ordered Ba<sub>0.5</sub>Sr<sub>0.5</sub>AgP in P-3m1
functional: ML-r2SCAN+D4
direction-averaged phonon thermal conductivity of the isotopically pure crystal at 300 K from the Boltzmann transport equation with r2SCAN: 3.5 W/(m K)

Sr<sub>3</sub>Y<sub>4</sub>O<sub>9</sub> in R3, at 300 K
functional: ML-r2SCAN+rVV10
isotopically pure κ<sub>ph</sub>: 3.4 W/(m K)